Properties predicted by machine learning for known or invented materials (not calculations):

When ZnPSeS2 [C2/m] is calculated with ML-r2SCAN and r2SCAN+rVV10, the highest infrared-active longitudinal optical mode frequency is 582 1/cm.
When a-Hf–In–Si–O–N (17.7 at.% Hf, 17.3 at.% In, 6.2 at.% Si, 29.4 at.% O and 29.4 at.% N) is calculated with ML-r2SCAN with HSE06's shift (remark: a learned potential made the glass; this method failed a lab check), the optical constant n at 633 nm is 2.359.
When Ga3Mn5 [Cmmm] is calculated with ML-DFT-r2SCAN, the square root of the mean-square Fermi velocity is 3.15 ×10⁵ m/s.
We ran ML-DFT-r2SCAN on Pb4Hg4ThCaRa2 [C2/m] and found that its Poisson's ratio ν is 0.296.